Machine-learning estimates, not calculations

Q: What does ML-r2SCAN+rVV10 give for P-3m1 PtTe₂(0001)/Fm-3m RbBr(100) (remark: this method failed a lab check: work of separation)?
A: The work of separation W_sep is 0.23 J/m^2.

Q: What does ML-r2SCAN+rVV10 give for Pm-3n W(100)/Pnma NdBO₃(101) (remark: this method failed a lab check: work of separation)?
A: The work of separation W_sep is 1.68 J/m^2.

Q: What does ML-r2SCAN+rVV10 give for Cmcm Pd₃Te₂(021)/R-3m As(0001)?
A: The work of separation W_sep is 0.84 J/m^2.

Q: What does ML-r2SCAN+rVV10 give for P6₃/mmc Ti(10-10)/Pca2₁ Bi₂MoO₆(120) (remark: this method failed a lab check: work of separation)?
A: The work of separation W_sep is 4.14 J/m^2.